A fitted model's guesses for materials that may not exist (not calculations):

CaFLiO4Ta2 (space group P-6c2) by ML-r2SCAN shifted to the HSE06 gap → refractive index in the long-wavelength limit 2.4
HfTa2Al4 (space group I4/mmm) by ML-r2SCAN meta-GGA → resistivity–mean free path product along the best axis 36 ×10⁻¹⁶ Ω m²
Rb2NaAlF6 (rubidium sodium aluminum fluoride) (space group R-3m) by ML-HSE06 hybrid DFT → predicted band gap in the presence of spin-orbit coupling 9.1 eV
C13H20P2O (space group R-3) by ML-r2SCAN+rVV10 → density of states effective mass of holes 12 m_0